ML-r2SCAN predicts that the (100) C22H10F6 surface in P2_1/c, no. 14 (from the bulk band edges) has an ionization energy of 5.7 eV.

ML-HSE06 predicts that the (0001) Sr3Co9Ag7O20 surface in R-3m, no. 166 (from the bulk band edges) has an ionization energy of 4.1 eV.

ML-HSE06 gives the (100) K3Li2AlGe2S8 surface in P1, no. 1 (from the bulk band edges) an ionization energy of 6.2 eV.

ML-r2SCAN predicts that the (105) Cu2CdZrSe4 surface in I-42m, no. 121 (from the bulk band edges) has an ionization energy of 5.4 eV.

ML-HSE06 gives the (100) BaVO3Cl surface in Pnma, no. 62 (from the bulk band edges) an ionization energy of 7.0 eV.

ML-HSE06 gives the (201) surface of SnPN3 in Pnma (from the bulk band edges) an ionization energy of 6.5 eV.

ML-HSE06 predicts that the (101) surface of C2H5KN3O3PZn2 in P-1 (from the bulk band edges) has an ionization energy of 6.5 eV.

ML-r2SCAN+rVV10 gives the (110) Hg2MgS3 surface in Cmc2_1, no. 36 (from the bulk band edges) an ionization energy of 6.2 eV.

ML-r2SCAN+rVV10 predicts that the (110) Ca2SeS surface in P4/mmm, no. 123 (from the bulk band edges) has an ionization energy of 5.0 eV.

ML-HSE06 gives the (11-20) wurtzite lithium iodide surface (from the bulk band edges) an ionization energy of 7.3 eV.

ML-r2SCAN+rVV10 gives the (100) NaTaOCl4 surface in C2, no. 5 (from the bulk band edges) an ionization energy of 8.1 eV.

ML-r2SCAN predicts that the (001) lanthanum orthotantalate surface in I4_1/a, no. 88 (from the bulk band edges) has an ionization energy of 7.4 eV.

ML-r2SCAN gives the (20-3) surface of Cu2Al2TeS3 in C2 (from the bulk band edges) an ionization energy of 5.4 eV.

ML-r2SCAN+rVV10 gives the (100) Ba3SnGe3Se surface in Fmm2, no. 42 (from the bulk band edges) an ionization energy of 3.5 eV.

ML-r2SCAN+U predicts that the (111) Y2ZnMnO6 surface in P2_1/c, no. 14 (from the bulk band edges) has an ionization energy of 6.8 eV.

ML-HSE06 gives the (120) surface of BiPO4 in Pnma (from the bulk band edges) an ionization energy of 8.5 eV.

ML-r2SCAN predicts that the (112) zinc tungsten oxide surface in I4_1/amd, no. 141 (from the bulk band edges) has an ionization energy of 8.3 eV.

ML-r2SCAN gives the (110) Y7V8AsO32 surface in I-4, no. 82 (from the bulk band edges) an ionization energy of 7.0 eV.

ML-HSE06 gives the (0001) surface of BaMn2As2 in P-3m1 (from the bulk band edges) an ionization energy of 2.7 eV.

ML-HSE06 gives the (100) surface of C10H18O4Sn2 in P-1 (from the bulk band edges) an ionization energy of 5.7 eV.

ML-HSE06 predicts that the (001) Mn2HfV2O6 surface in Pnma, no. 62 (from the bulk band edges) has an ionization energy of 3.9 eV.

ML-r2SCAN+U predicts that the (11-1) VAsO2Br surface in P2_1/m, no. 11 (from the bulk band edges) has an ionization energy of 5.4 eV.

ML-r2SCAN predicts that the (010) SnSi3O8 surface in Immm, no. 71 (from the bulk band edges) has an ionization energy of 8.2 eV.

ML-r2SCAN gives the (10-10) trifluoroarsine surface in P-3c1, no. 165 (from the bulk band edges) an ionization energy of 8.0 eV.